Within ML-r2SCAN with HSE06 band edges, the point defect Sn(Ga) in Sr₃Ga₃SbSi₂O₁₄ (P321) (at the chemical potential limit most favorable to the defect) (remark: further charges may be stable) is found to have a formation energy (charge -1, Fermi level at VBM) of 6.0 eV. Within ML-r2SCAN+rVV10 with HSE06 band edges, the point defect Pm(Cd) in Ag₂CdSiTe₄ (I4̄2m) (at the chemical potential limit most favorable to the defect) (remark: further charges may be stable) is found to have a formation energy (charge -1, Fermi level at VBM) of 3.4 eV.